Learned estimates of DFT results for materials that may not exist:

With ML-r²SCAN, we obtain for a-SiYMgOxNy (Si:Y:Mg = 90:7:3, O:N = 78:22) (remark: a learned potential made the glass) a formation energy of -2.48 eV per atom.

Calculations on a-Si0.83Ta0.13Al0.04O2.045 with ML-r²SCAN (remark: a learned potential made the glass) yield a formation energy of -2.93 eV per atom.

Calculations on a-Ga22Ge25S16Se37 with ML-r2SCAN+D3 (remark: a learned potential made the glass) yield a formation energy of -0.37 eV per atom.

With ML-r2SCAN+D3, we obtain for a-As23Se70Si7 (remark: a learned potential made the glass) a formation energy of -0.08 eV per atom.

Calculations on a-As36Ge13Se51 with ML-r2SCAN+D3 (remark: a learned potential made the glass) yield a formation energy of -0.06 eV per atom.

Calculations on amorphous Si82Sc18 oxynitride with 35% N with ML-r²SCAN (remark: a learned potential made the glass) yield a formation energy of -2.30 eV per atom.

With ML-r²SCAN, we obtain for amorphous As64Ta26Ti10 oxynitride with 6% N (remark: a learned potential made the glass) a formation energy of -2.19 eV per atom.

Calculations on a-As33Ge30S20Se17 with ML-r2SCAN+D3 (remark: a learned potential made the glass) yield a formation energy of -0.05 eV per atom.

Calculations on a-La0.52Si0.26Al0.22O1.63 with ML-r²SCAN (remark: a learned potential made the glass) yield a formation energy of -3.43 eV per atom.

Calculations on a-SiAlOxNy (Si:Al = 72:28, O:N = 63:37) with ML-r²SCAN (remark: a learned potential made the glass) yield a formation energy of -2.18 eV per atom.

With ML-r2SCAN+D3, we obtain for a-Ga17Se21Si24Te38 (remark: a learned potential made the glass) a formation energy of -0.20 eV per atom.

With ML-r²SCAN, we obtain for a-Sc0.42Y0.35Si0.16Ti0.07O1.615 (remark: a learned potential made the glass) a formation energy of -3.47 eV per atom.